Surrogate-model predictions

At the ML-predicted HSE06 hybrid DFT level, a pair made of the Cu interstitial and Si-site vanadium in 4H-silicon carbide (space group No. 186) shows a pair binding energy for vanadium$_{\mathrm{Si}}^{0}$ + Cu$_{\mathrm{i}}^{+1}$ -> (vanadium$_{\mathrm{Si}}$-Cu$_{\mathrm{i}}$)$^{+1}$ (> 0 is attractive) of 0.72 eV.
According to ML-predicted HSE06, F on O's site next to interstitial Fe in alpha-Al2O3 has a binding energy (positive if they attract) (F_O(+1) + Fe_i(+1) → F_O–Fe_i(+2)) of -0.33 eV.
According to ML-estimated HSE06, Na on the Hf sublattice adjacent to Fe at a site normally held by Hf in monoclinic HfO2 has a charge-neutral pair binding energy of 0.79 eV.
At the estimated HSE06 level, a nearest-neighbor pair of substitutional phosphorus on the nitrogen sublattice and substitutional nickel on the gallium sublattice in wurtzite GaN shows a neutral complex dissociation energy of 0.8 eV.
At the ML-estimated HSE06 level, the Cu_i defect adjacent to one Li atom in an interstitial position in silicon shows a binding energy (positive if they attract) (Cu_i(0) + Li_i(+1) → Cu_i–Li_i(+1)) of 0.2 eV.